Surrogate-model predictions for real and hypothetical materials (not simulated directly)

Cr₆CuSi₂O₁₂ (P1̄), (001) slab
functional: ML-r2SCAN meta-GGA
ionisation energy: 4.69 eV

hexagonal CdS(101̄0) on monoclinic Ga₄GeO₈(001)
functional: ML-r²SCAN+rVV10 with HSE06 band edges
band offset VBM(CdS) − VBM(Ga₄GeO₈): 1.90 eV

TaSn2 on GaN(000-1)
functional: ML-r²SCAN with HSE06 band edges
remark: this method failed a lab check
electron barrier height: 1.65 eV

VMo5Ge2 (P-4m2), (111) surface
functional: ML-r2SCAN meta-GGA
WF: 4.19 eV

amorphous Te-S-La (34 at.% S and 18 at.% La, balance Te)
functional: ML-r²SCAN with HSE06's shift
remark: a learned potential made the glass; this method failed a lab check
estimated optical band gap (Tauc): 1.02 eV

Cs₂Ag₂ZnAs₂ (C2/m), Cs_{Ag}
functional: ML-HSE06 hybrid DFT
remark: further charges may be stable
charge-state transition level (+1/0) referenced to the VBM: 0.34 eV

BaCu₂O(AsO₄) (P2₁2₁2₁)
functional: ML-r2SCAN meta-GGA
elastic shear modulus: 28.4 GPa

Cs₂Cd₃S₄ (P4₂/mcm)
functional: ML-HSE06 hybrid DFT
high-frequency dielectric constant: 4.40

W3MoSe8 (P-6m2)
functional: ML-HSE06 hybrid DFT
high-frequency dielectric constant: 11.8

Pd8Ge (I4/mmm)
functional: ML-r2SCAN meta-GGA
enthalpy of formation: -0.16 eV/atom

Hf₂Cu deposited on CdS(101̄0)
functional: ML-r²SCAN with HSE06 band edges
remark: this method failed a lab check
electron barrier height: 0.03 eV

I-42d MgGeAs2(100) on P-4m2 InGaP2(001) [zincblende (100)]
functional: ML-r²SCAN+rVV10 with HSE06 band edges
band offset VBM(MgGeAs₂) − VBM(InGaP₂): 0.11 eV

La₂Ni₃AgAs₄ (P4̄m2)
functional: ML-r2SCAN meta-GGA
intraband plasma frequency: 3.22 eV

Fm-3m NaBr(100) on Fm-3m BaO(100)
functional: ML-r²SCAN+rVV10 with HSE06 band edges
band offset VBM(NaBr) − VBM(BaO): -1.51 eV

NiIrAs₆ (R3̄)
functional: ML-r²SCAN+rVV10
intraband plasma frequency: 2.73 eV

tetragonal InGaSb₂(112) [zincblende (110)]/high-temperature BaSiO₃(001) interface
functional: ML-r²SCAN+rVV10
remark: this method failed a lab check
ideal work of separation (W_sep): 0.44 J/m²

β-AlGaO₃/β-Al₀.₅In₀.₅GaO₃ heterojunction, strained to β-Al₀.₂₅In₀.₂₅Ga₁.₅O₃ (001)
functional: an ML model of a dielectric-dependent hybrid with spin–orbit coupling
remark: this method failed a lab check
band offset VBM(β-AlGaO₃) − VBM(β-Al₀.₅In₀.₅GaO₃): -0.29 eV

CaTe₂O₅ (P2₁/c), (101) slab, from the bulk band edges
functional: ML-HSE06 hybrid DFT
ionisation energy: 7.00 eV

C2/c Ta2O5(111) on Fm-3m RbI(110)
functional: ML-r²SCAN+rVV10 with HSE06 band edges
band offset VBM(Ta₂O₅) − VBM(RbI): -1.48 eV

amorphous titanium lead oxide (Ti₀.₆₆Pb₀.₃₄O₁.₆₆)
functional: ML-r²SCAN with HSE06's shift
remark: a learned potential made the glass; this method failed a lab check
estimated optical band gap (Tauc): 3.61 eV

Rb₅NaYbV₃O₁₂ (Cc)
functional: ML-r2SCAN meta-GGA
estimated electronic band gap: 0.96 eV

P-4m2 Si3Ge(210) [diamond structure (310)] on P-43m Cu3TaSe4(110), fit 3
functional: ML-r²SCAN+rVV10 with HSE06 band edges
band offset VBM(Si₃Ge) − VBM(Cu₃TaSe₄): 0.92 eV

Mg₂B₂₄C (P4̄n2), Hᵢ
functional: ML-HSE06 hybrid DFT
remark: further charges may be stable
charge-state transition level (+1/0) referenced to the VBM: 2.45 eV

Y₄PtCu₃ (Pmm2), neutral v_{Y}, Y-rich
functional: ML-r2SCAN meta-GGA
E_form: 2.64 eV

Cr₄AsS₃ (I4/mmm)
functional: ML-r2SCAN meta-GGA
B_0: 94 GPa

Ge₆H₁₂C₆SN₄O₂ (P1̄)
functional: ML-HSE06 hybrid DFT
estimated electronic band gap: 3.69 eV

amorphous strontium silicon aluminum oxide (Sr₀.₄₃Si₀.₃₁Al₀.₂₆O₁.₄₄)
functional: ML-r²SCAN with HSE06's shift
remark: a learned potential made the glass; this method failed a lab check
estimated optical band gap (Tauc): 5.68 eV

Ba3In2O5Cl2 (Cmmm)
functional: ML-HSE06 hybrid DFT
high-frequency dielectric constant: 3.63

AlInRu₅Pt₁₀ (P4₂/ncm)
functional: ML-r2SCAN meta-GGA
intraband plasma frequency: 4.03 eV

F-43m AlAs(110) on P-3m1 Ag2BaS2(10-11)
functional: ML-r²SCAN+rVV10
remark: this method failed a lab check
ideal work of separation (W_sep): 0.58 J/m²

CrNiPt4Si2 (P4/mmm)
functional: ML-r2SCAN meta-GGA
elastic shear modulus: 73 GPa

Ca₄Al₂Ag₆Pd₃Au₅ (Pmm2)
functional: ML-r2SCAN meta-GGA
intraband plasma frequency: 4.65 eV